crystal & space group & case & method & remark & result \\
\hline
VSi$_2$ contact to BP(110) & - & - & ML-r2SCAN & - & γ$_{int}$ 2.2 J/m2 \\
tetragonal Ba$_3$YIn$_2$O$_4$ (barium yttrium indium oxide) & P4/nmm, tetragonal & - & ML-r2SCAN & - & E$_f$ -2.4 eV atom⁻¹ \\
orthorhombic silicon(IV) selenide (SiSe$_2$) & Ibam, orthorhombic & F$_{Se}$ & ML-r2SCAN+rVV10 with HSE06 band edges & further charges may be stable & (0/-) thermodynamic transition level above the valence band edge 1.8 eV \\
cubic Rb$_2$CsLuBr$_6$ (rubidium cesium lutetium bromide) & Fm$\bar{3}$m, cubic & - & ML-r2SCAN+rVV10 & - & predicted energy gap 4.8 eV \\
CeMnGe & P4/nmm & - & ML-r2SCAN & - & incompressibility 63 GPa \\
Ge/In$_{0.0625}$Al$_{0.4375}$Ga$_{0.5}$As heterostructure on Si$_{0.625}$Ge$_{0.375}$(001) & - & - & ML-HSE06 + SOC & this method failed a lab check & electron barrier from Ge into In$_{0.0625}$Al$_{0.4375}$Ga$_{0.5}$As 0.1 eV \\
tetragonal CaKBiF$_6$ (calcium potassium bismuth fluoride) & P4$_2$nm, tetragonal & - & ML-r2SCAN & - & effective hole mass 5 m_0 \\
rhombohedral Gd$_2$BiSe (gadolinium bismuth selenide) & R$\bar{3}$m, rhombohedral & - & ML-r2SCAN+rVV10 & - & plasma frequency 3.5 eV \\
Fe3RhGe8 & P2/m & - & ML-r2SCAN & - & G-modulus 74 GPa \\
GaAs/Sn heterostructure on Ge(110) & - & - & ML-HSE06 + SOC & this method failed a lab check & hole barrier from GaAs into Sn -0.8 eV \\
rhombohedral YAg$_3$S$_3$ (yttrium silver sulfide) & R$\bar{3}$, rhombohedral & - & ML-r2SCAN & - & ion-clamped dielectric constant (r²SCAN) 7.2 \\
amorphous Si40Al38Pt22 oxynitride with 11% N & - & - & ML-r2SCAN+rVV10 & a learned potential made the glass & E$_{form}$ -2.6 eV atom⁻¹ \\
La$_{0.58}$Si$_{0.42}$O$_{1.244}$N$_{0.311}$ glass & - & - & an ML model of a learned potential & - & ρ 5.1 g cm⁻³ \\
Mn3Pd2Au3 & P-62m & - & ML-r2SCAN & - & incompressibility 135 GPa \\
monoclinic Ba$_2$Sn$_3$S$_8$ (barium tin sulfide) & C2/m, monoclinic & v$_{Sn}$ & ML-HSE06 & further charges may be stable & (0/-) thermodynamic transition level above the valence band edge 1.6 eV \\
triclinic NaAuI$_4$O$_{12}$ & P1, triclinic & Nb$_{i}$ & ML-HSE06 & further charges may be stable & (0/-) thermodynamic transition level above the valence band edge 2.9 eV \\
Al$_{0.5}$Ga$_{0.5}$Sb/In$_{0.8125}$Al$_{0.1875}$As$_{0.875}$Sb$_{0.125}$ heterostructure on GaSb(001) & - & - & ML-HSE06 + SOC & this method failed a lab check & hole barrier from Al$_{0.5}$Ga$_{0.5}$Sb into In$_{0.8125}$Al$_{0.1875}$As$_{0.875}$Sb$_{0.125}$ 0.3 eV \\
orthorhombic As$_3$N$_2$F$_9$ & Pbcm, orthorhombic & - & ML-HSE06 & - & high-frequency relative permittivity 2.2 \\
55SiO$_2$-38MgO-7TiO$_2$ glass (mol%) & - & - & ML-r2SCAN & a learned potential made the glass & E$_{form}$ -2.9 eV atom⁻¹ \\
Al$_{0.69}$Ta$_{0.22}$Si$_{0.09}$O$_{1.611}$N$_{0.103}$ glass & - & - & ML-r2SCAN+rVV10 & a learned potential made the glass & ρ 4.6 g cm⁻³ \\
Zn$_{0.5}$Mg$_{0.5}$S$_{0.125}$Se$_{0.875}$/Al$_{0.1875}$Ga$_{0.8125}$As$_{0.875}$P$_{0.125}$ heterostructure on GaAs(001) & - & - & ML-HSE06 + SOC & this method failed a lab check & hole barrier from Zn$_{0.5}$Mg$_{0.5}$S$_{0.125}$Se$_{0.875}$ into Al$_{0.1875}$Ga$_{0.8125}$As$_{0.875}$P$_{0.125}$ -1.3 eV \\
TaGe2 on CdTe(110) & - & - & ML-r2SCAN & - & γ$_{int}$ 1.3 J/m2 \\
monoclinic gallium orthoniobate (GaNbO$_4$) & C2/m, monoclinic & Cl$_{O}$ & ML-r2SCAN with HSE06 band edges & further charges may be stable & (+/0) thermodynamic transition level above the valence band edge 4.0 eV \\
tetragonal intermetallic ScAu$_2$Ga & P4/mmm, tetragonal & - & ML-r2SCAN & - & E$_f$ -0.6 eV atom⁻¹ \\
rhombohedral TlSc$_2$K$_4$CsCl$_{12}$ & R3, rhombohedral & - & ML-r2SCAN+rVV10 & - & effective hole mass 7 m_0 \\
Zn2S3Se3 & C2/m & - & ML-r2SCAN+rVV10 & - & predicted energy gap 0.7 eV \\
Ta6CRu & P-31c & (10-10) surface & ML-PBEsol & - & E$_{vac}$ − E$_F$ 4.0 eV \\
Hg3(SO4)S2 & Pmmn & - & ML-r2SCAN+rVV10 & - & predicted energy gap 2.0 eV \\
rhombohedral cadmium hexafluorozirconate (CdZrF$_6$) & R$\bar{3}$, rhombohedral & (01$\bar{1}$2) surface plane & ML-r2SCAN & - & γ$_{surf}$ 0.4 J/m2 \\
monoclinic Mg$_3$V$_2$O$_5$ (magnesium vanadium oxide) & C2/m, monoclinic & - & ML-HSE06 & - & predicted energy gap 3.2 eV \\
tetragonal CaO$_2$(001) with a cubic TaN(100) overlayer, coincidence cell 2 & - & - & ML-r2SCAN+rVV10 with HSE06 band edges & this method failed a lab check & electron Schottky barrier 3.3 eV \\
trigonal Ga$_2$In$_2$SiTe$_3$O$_{17}$ & P321, trigonal & temperature: 300 K & ML-r2SCAN+rVV10 & - & lattice thermal conductivity κ$_{pure}$ of isotopically pure material 8 W/(m·K) \\